AlMg3PSb2 [C2221]; ML-r2SCAN+rVV10 and r2SCAN; maximum clamped-film piezoelectric constant e31,f 0.12 C/m²